# Approximate values from a learned model for possibly hypothetical materials (not simulated directly)

- orthorhombic strontium hafnate in #62, fluorine at the oxygen position (F_O): ML-r²SCAN with HSE06 band edges (remark: further charges may be stable) E(+/0) - E_VBM 5.81 eV
- LuPO4 in P2/c, P on Lu's site: ML-r²SCAN with HSE06 band edges (remark: further charges may be stable) E(+/0) - E_VBM 1.82 eV
- tetragonal BaMo₄O₁₆P₂ in #121, hydrogen at an interstitial site (Hᵢ): ML-HSE06 (remark: further charges may be stable) E(+/0) - E_VBM 1.81 eV
- orthorhombic GaCsSe₂ in #61, vacancy on the selenium sublattice (V_Se): ML-DD-RSH-CAM (remark: further charges may be stable) E(+/0) - E_VBM 1.76 eV
- Al2Te3 in C2/m, Al on Te's site: ML-HSE06 (remark: further charges may be stable) E(+/0) - E_VBM 0.90 eV
- orthorhombic molybdenum trioxide in #33, sulfur at the oxygen position (S_O): ML-r²SCAN with HSE06 band edges (remark: further charges may be stable) E(+/0) - E_VBM 2.42 eV
- monoclinic Ge₉Br₇NO₄Zr in #15, vacancy on the nitrogen sublattice (V_N): ML-HSE06 (remark: further charges may be stable) E(+/0) - E_VBM 1.10 eV
- Te2O3(PO4)2 in Pnma, Se on O's site: ML-HSE06 (remark: further charges may be stable) E(+/0) - E_VBM 1.57 eV
- orthorhombic CSn₇O₁₆ in #71, vacancy on the tin sublattice (V_Sn): ML-r²SCAN with HSE06 band edges (remark: further charges may be stable) E(+/0) - E_VBM 1.15 eV
- tetragonal InGaP₂ in #122, phosphorus antisite on the gallium site (P_Ga): ML-r²SCAN with HSE06 band edges (remark: further charges may be stable) E(+/0) - E_VBM 1.13 eV
- monoclinic niobium pentoxide in #15, hydrogen at an interstitial site (Hᵢ): ML-r²SCAN with HSE06 band edges (remark: further charges may be stable) E(+/0) - E_VBM 3.71 eV
- triclinic nickel pyrovanadate in #2, fluorine at the oxygen position (F_O): ML-HSE06 (remark: further charges may be stable) E(+/0) - E_VBM 1.88 eV
- ZnSn2O5 in Cmcm, interstitial H: ML-r²SCAN with HSE06 band edges (remark: further charges may be stable) E(+/0) - E_VBM 2.73 eV
- tetragonal AlAg₃P₂ in #122, vacancy on the phosphorus sublattice (V_P): ML-DD-RSH-CAM (remark: further charges may be stable) E(+/0) - E_VBM 0.53 eV
- Sr2CuGaO3S in P4/nmm, Mg on Cu's site: ML-r²SCAN with HSE06 band edges (remark: further charges may be stable) E(+/0) - E_VBM 2.07 eV
- monoclinic Y₇LaO₁₂ in #15, vanadium at the yttrium position: ML-r²SCAN with HSE06 band edges (remark: further charges may be stable) E(+/0) - E_VBM 2.96 eV
- cubic potassium antimonide in #225, oxygen at the antimony position (O_Sb): ML-HSE06 (remark: further charges may be stable) E(+/0) - E_VBM 1.00 eV
- tetragonal AlInCu₂Te₄ in #121, tin at the indium position (Sn_In): ML-DD-RSH-CAM (remark: further charges may be stable) E(+/0) - E_VBM 0.82 eV
- orthorhombic GaNaS₂ in #33, gallium self-interstitial (Gaᵢ): ML-r²SCAN with HSE06 band edges (remark: further charges may be stable) E(+/0) - E_VBM 3.02 eV
- monoclinic zirconium trisulfide in #11, phosphorus at the sulfur position (P_S): ML-r²SCAN+rVV10 with HSE06 band edges (remark: further charges may be stable) E(+/0) - E_VBM 1.07 eV
- monoclinic HgCu₂SiTe₂S₂ in #5, chromium at the copper position (Cr_Cu): ML-r²SCAN with HSE06 band edges (remark: further charges may be stable) E(+/0) - E_VBM 0.68 eV
- orthorhombic In₂Ba₅Sb₆ in #55, vacancy on the indium sublattice (V_In): ML-r²SCAN+rVV10 with HSE06 band edges (remark: further charges may be stable) E(+/0) - E_VBM 0.28 eV
- tetragonal HgCuAgSiSe₄ in #82, hydrogen at an interstitial site (Hᵢ): ML-r²SCAN with HSE06 band edges (remark: further charges may be stable) E(+/0) - E_VBM 0.83 eV
- orthorhombic scandium vanadate in #63, nickel at the vanadium position (Ni_V): ML-DD-RSH-CAM (remark: further charges may be stable) E(+/0) - E_VBM 2.35 eV
- monoclinic FeSbSe in #14, bromine at the selenium position (Br_Se): ML-r²SCAN with HSE06 band edges (remark: further charges may be stable) E(+/0) - E_VBM 0.62 eV
- ZnGa2Te4 in I-4, Te on Zn's site: ML-r²SCAN+rVV10 with HSE06 band edges (remark: further charges may be stable) E(+/0) - E_VBM 0.47 eV
- monoclinic ZnRa₂Te₃ in #9, tellurium antisite on the zinc site (Te_Zn): ML-r²SCAN+rVV10 with HSE06 band edges (remark: further charges may be stable) E(+/0) - E_VBM 0.52 eV
- monoclinic Ga₂BaSi₂O₈ in #15, nitrogen at the oxygen position (N_O): ML-DD-RSH-CAM (remark: further charges may be stable) E(+/0) - E_VBM 3.19 eV
- monoclinic zirconium tungstate in #12, oxygen self-interstitial (Oᵢ): ML-r²SCAN+rVV10 with HSE06 band edges (remark: further charges may be stable) E(+/0) - E_VBM 1.52 eV
- tetragonal magnesium orthogermanate in #139, hydrogen at an interstitial site (Hᵢ): ML-DD-RSH-CAM (remark: further charges may be stable) E(+/0) - E_VBM 5.60 eV
- Li2VSbO6 in R3, Li on V's site: ML-HSE06 (remark: further charges may be stable) E(+/0) - E_VBM 1.35 eV
- monoclinic PdTa₂O₆ in #12, vacancy on the tantalum sublattice (V_Ta): ML-r²SCAN+rVV10 with HSE06 band edges (remark: further charges may be stable) E(+/0) - E_VBM 0.25 eV